Within ML-r2SCAN with HSE06 band edges, RhTe/ZnSe (001) (remark: this method failed a lab check) is found to have an electron injection barrier of 1.62 eV.
Within ML-DFT-r2SCAN, Ga8Pd2Pt (C2/m) is found to have a plasma frequency ω_p of 5.41 eV.
Within ML-r2SCAN+rVV10, Ga3PAs2 (Cc, No. 9) is found to have an estimated energy gap of 1.39 eV.
Within ML-DFT-r2SCAN, the (10-12) surface of Ti2CuZn3 (P63/mmc) is found to have a workfunction of 4.07 eV.